These calculated values have been blurred a little, so none is exact.

The approximate HSE06 + SOC value of the segregation energy from the bulk for the B dopant occupying Si site 7 in the film of an a-Ti0.33(Si,Ge)0.67-on-Si0.5Ge0.5 contact (coordination 4 Ti + 2 Ge + 2 Si, sample 4) is -0.67 eV.
In the approximate r²SCAN (VASP, relaxed) description of silicon contacted by amorphous Pt0.50Si0.50 (sample 2) with Sb in place of Si at site 4 of plane 2 (4 neighboring Si atoms), the segregation energy from the bulk is about -0.75 eV.
This section concerns an atom of phosphorus inserted among 3 Zr and 3 Si neighbours in a void of the amorphous Zr0.50Si0.50 contact film on Si (sample no. 2, site no. 2), whose segregation energy from the bulk in approximate HSE06 (VASP, unrelaxed) is 0.06 eV.
Approximate r²SCAN (Ansatz, on VASP's structure) | the phosphorus dopant replacing germanium at site 3 of atomic plane 2 (coordinated by 1 Ge and 3 Si) at the interface between Si0.5Ge0.5 and amorphous Ti0.33(Si,Ge)0.67, sample 3 | segregation energy from the bulk | about -0.91 eV
The short answer is that the approximate HSE06 + SOC segregation energy from the bulk for silicon contacted by amorphous Ti0.33Si0.67 (sample 4) with P in place of Si at site 1 of plane 3 (4 neighboring Si atoms) is about -0.6 eV.
For the segregation energy from the bulk of P_Si at the a-Ti0.50(Si,Ge)0.50/Si0.5Ge0.5 interface (sample 3, plane 2, site 1, coordinated by 4 Si), approximate r²SCAN (Ansatz, on VASP's structure) yields -0.84 eV.
Method: approximate HSE06 + SOC; property: segregation energy from the bulk; structure: the Sn_Si defect coordinated to 4 Ti and 3 Si at site 4 in plane 1 of Si/a-Ti0.50Si0.50 junction sample 1; value: about -0.50 eV.
Within approximate HSE06 (VASP, unrelaxed, k points: 2), the segregation energy from the bulk for C for Ge in the film (site 3, with 5 Ti, 1 Ge and 1 Si as neighbours) at a contact of amorphous Ti0.50(Si,Ge)0.50 on Si0.5Ge0.5, sample 13 comes to -0.10 eV.
Approximate r²SCAN (VASP, relaxed) predicts the segregation energy from the bulk for substitutional Sb at Ge site 5, coordinated by 2 Ti, 2 Ge and 2 Si, on the film side of the a-Ti0.50(Si,Ge)0.50/Si0.5Ge0.5 interface (wide sample 9) to be about -1.1 eV.
Question: For the selenium dopant replacing silicon at film site 4, next to 6 Ti and 1 Si atoms, in sample 6 of an amorphous Ti0.50Si0.50 contact to silicon, what is the segregation energy from the bulk in approximate r²SCAN (VASP, unrelaxed)? Answer: -3.14 eV.
Here the segregation energy from the bulk for the B_Si defect coordinated to 2 Ti and 3 Si at site 1 in plane 1 of Si/a-Ti0.50Si0.50 junction sample 13 is given by approximate r²SCAN (Ansatz, unrelaxed) as -0.2 eV.
For the segregation energy from the bulk for the As_Si defect coordinated to 6 Ti and 2 Si at site 3 in plane 1 of Si/a-Ti0.50Si0.50 junction sample 11, the approximate r²SCAN (Ansatz, on VASP's structure, k points: 4) value is about -0.7 eV.
For silicon contacted by amorphous Ti0.50Si0.50 (sample 15) with Sb in place of Si at site 4 of plane 3 (4 neighboring Si atoms), the segregation energy from the bulk at the approximate r²SCAN (VASP, relaxed, k points: 4, spin orbit: False) level of theory is -0.57 eV.
